Surrogate-model predictions

1. wurtzite AlN [P63mc], substitutional Mn on the Al site and the Sn_Al substitutional defect on neighbouring sites: estimated HSE06 fixed-charge binding energy (q = -2) -0.21 eV
2. β-Ga2O3, complex of Li on the Ga sublattice and Ta occupying one Ga site at nearest-neighbour separation: estimated HSE06 reaction energy gain for Li_Ga(-1) + Ta_Ga(+2) → Li_Ga–Ta_Ga(+1) 1.33 eV
3. 4H-SiC, N on Si's site next to interstitial Li: surrogate HSE06 energy released by the reaction N_Si(+1) + Li_i(+1) → N_Si–Li_i(+2) 0.21 eV
4. monoclinic HfO2, V_Hf-O_i pair: ML-estimated HSE06 neutral binding energy 1.94 eV
5. HfSiO4 [I41/amd], Zn on Si's site next to interstitial Mn: ML-estimated HSE06 binding energy of the complex formed via Zn_Si(-1) + Mn_i(+3) → Zn_Si–Mn_i(+2) 3.22 eV
6. wurtzite ZnO, complex of chlorine on the oxygen site and tantalum replacing a zinc atom: estimated HSE06 fixed-charge binding energy (q = +3) -1.27 eV
7. zinc-blende InP [F-43m], Ga_P-Co_i complex: ML-estimated HSE06 binding energy (positive if they attract) (Ga_P(0) + Co_i(+1) → Ga_P–Co_i(+1)) 0.73 eV
8. silicon, nearest-neighbour configuration of the Na interstitial and Pd on the Si sublattice: ML-HSE06 binding energy evaluated at the conduction band's bottom 0.78 eV